# Values estimated by a neural network for materials that may not exist

With ML-HSE06 with spin–orbit coupling, we obtain for the Hg$_{0.4375}$Zn$_{0.25}$Cd$_{0.3125}$Te/Cd$_{0.75}$Mg$_{0.25}$Se$_{0.0625}$Te$_{0.9375}$ heterojunction on a (001) Hg$_{0.6875}$Zn$_{0.3125}$Te substrate (remark: this method failed a lab check) a VBO (Hg$_{0.4375}$Zn$_{0.25}$Cd$_{0.3125}$Te − Cd$_{0.75}$Mg$_{0.25}$Se$_{0.0625}$Te$_{0.9375}$) of 0.39 eV.

With ML-HSE06 hybrid DFT, we obtain for GeIr$_{2}$S$_{5}$ [P2/m, No. 10] a predicted band-gap energy of 1.86 eV.